# Properties predicted by machine learning

an ML model of a dielectric-dependent hybrid with spin–orbit coupling run on lanthanum indate/strontium hafnate, (001) orientation, at the in-plane lattice constant of Sr0.5Pb0.5HfO3 (remark: this method failed a lab check) finished: hole barrier from the first layer into the second = 0.7 eV